Neither calculated nor measured, every value below is a machine-learned model's estimate of what the named method would find. Some random noise has been added.

The surrogate r2SCAN value of the separation energy per unit area (after relaxation, impurity kept on the side that minimizes the energy) for the Ag(111)-on-B-terminated VB₂(0001) interface carrying a sheet density of 5.6e14 F atoms per cm² (remark: not checked against measurements) is about 0.68 J/m2.
If surrogate r2SCAN is used for a layer of Nb(110) on a substrate of YB-terminated YB₂(112̄1) with 11.5 N atoms per square nanometre sandwiched between them (remark: not checked against measurements), the resulting relaxed separation energy per unit area is 2.61 J/m2.
For Sc(0001) bonded to W₂C(111) with 12.2 B atoms per square nanometre in between (remark: this method has passed no lab check, and failed one on pairs that react), we find the surrogate r2SCAN+rVV10 work of separation after relaxation to be 3.5 J/m2.
The surrogate r2SCAN result for the relaxed work of separation (impurity left on the energetically preferred surface) of Cr(110) in contact with NiGe(210) across an interface containing Cl impurities at 1.3e15 cm⁻² (remark: not checked against measurements) is 0.61 J/m2.
Within the surrogate r2SCAN approximation, the relaxed separation work (lower of the values for leaving the impurity on the film or on the substrate) for the Ti(0001)-on-TiB(210) interface carrying C impurities at 7.7e14 cm⁻² (remark: not checked against measurements) takes the value 3.9 J/m2.
Density functional theory with surrogate r2SCAN+rVV10 puts the work of separation for RhSi(001) coated with Au(111), with 6.4e14 B atoms per square centimetre at the boundary (remark: this method has passed no lab check, and failed one on pairs that react) at about 2.35 J/m2.
According to surrogate r2SCAN, the separation energy per unit area (after relaxation, impurity kept on the side that minimizes the energy) for the Au(001)/IrO₂(100) interface after the addition of C at an areal density of 5.9 nm^-2 (remark: not checked against measurements) equals about 0.93 J/m2.
We report the surrogate r2SCAN+rVV10 relaxed work of separation for the Ni(001)/YF₃(111) interface after the addition of an amount of P equivalent to 1/3 ML (remark: this method failed a lab check: a work of adhesion's change between two substrates) as 0.4 J/m2.
At the surrogate r2SCAN+rVV10 level, the work of adhesion (energy per area to part the interface into relaxed surfaces, leaving the impurity where the energy is lower) for the Ta(110)/AlF₃(011̄2) interface after the addition of P at a coverage of 0.42 ML (remark: this method failed a lab check: a work of adhesion's change between two substrates) is 1.1 J/m2.
Surrogate r2SCAN | TiN(001) deposited over Cl at 0.61 monolayer coverage on CaF₂(110) (remark: not checked against measurements) | interfacial work of separation (both surfaces relaxed, impurity retained by the one that binds it more strongly) | 0.1 J/m2
As for Pt(111)/MgGa₂O₄(001) with O at 0.86 monolayer coverage between film and substrate (remark: this method failed a lab check: a work of adhesion's change between two substrates), the interfacial work of separation (both surfaces relaxed, impurity retained by the one that binds it more strongly) with surrogate r2SCAN+rVV10 comes out at 0.3 J/m2.
